Estimates for ideal, clean interfaces

surrogate r2SCAN+rVV10 predicts that a NdGa₂(0001)/cubic HfO₂(110) junction (remark: this method failed a lab check: work of separation) has a work per unit area to separate the interface into two free surfaces of 1.9 J m-2.

surrogate r2SCAN+rVV10 predicts that a BaTiF₆(101̄0)/hexagonal CdSe(112̄0) junction has a work per unit area to separate the interface into two free surfaces of 0.3 J m-2.

surrogate r2SCAN+rVV10 gives a Ho(0001)/MgAg(110) junction a work per unit area to separate the interface into two free surfaces of 2.19 J m-2.

surrogate r2SCAN+rVV10 gives P63/mcm Hf5Si3(10-10) on Fd-3m YIr2(110) a work per unit area to separate the interface into two free surfaces of 6.09 J m-2.

surrogate r2SCAN+rVV10 predicts that an Ag(111)/c-BN(110) junction (remark: this method failed a lab check: work of separation) has a work per unit area to separate the interface into two free surfaces of 0.8 J m-2.

surrogate r2SCAN+rVV10 gives a MgCN₂(011̄2)/RbCl(100) junction a work per unit area to separate the interface into two free surfaces of 0.29 J m-2.

surrogate r2SCAN+rVV10 predicts that a PrMg₂(100)/TiNiSn(100) junction (remark: this method failed a lab check: work of separation) has a work per unit area to separate the interface into two free surfaces of 2.61 J m-2.

surrogate r2SCAN+rVV10 gives a CuAlTe₂(001)/BaBiO₃(101̄) junction a work per unit area to separate the interface into two free surfaces of 0.96 J m-2.

surrogate r2SCAN+rVV10 predicts that a ZnSiO₃(010)/OsAl₂(101) junction has a work per unit area to separate the interface into two free surfaces of 1.69 J m-2.

surrogate r2SCAN+rVV10 gives a Tc(101̄0)/CaGe₂O₅(100) junction (remark: this method failed a lab check: work of separation) a work per unit area to separate the interface into two free surfaces of 1.79 J m-2.

surrogate r2SCAN+rVV10 gives a Co₂Si(001)/MgCN₂(112̄0) junction (remark: this method failed a lab check: work of separation) a work per unit area to separate the interface into two free surfaces of 0.89 J m-2.

surrogate r2SCAN+rVV10 predicts that Sr(001) on a ReO₃(110) (rhenium trioxide type) substrate (remark: this method has passed no lab check, and failed one on pairs that react) has a reversible work per unit area to separate the interface into two free surfaces of 2.24 J m-2.

surrogate r2SCAN+rVV10 gives a TaIr₃(100)/LaAsTe(001) junction (remark: this method failed a lab check: work of separation) a work per unit area to separate the interface into two free surfaces of 2.28 J m-2.

surrogate r2SCAN+rVV10 predicts that P63/mmc Zr(10-11) on Pm-3m Ti3InN(100) has a work per unit area to separate the interface into two free surfaces of 3.74 J m-2.

surrogate r2SCAN+rVV10 predicts that a Ta(111)/RuO₂(100) junction has a work per unit area to separate the interface into two free surfaces of 6 J m-2.

surrogate r2SCAN+rVV10 gives a MgBe₂N₂(0001)/AlP(111)A junction a work per unit area to separate the interface into two free surfaces of 0.67 J m-2.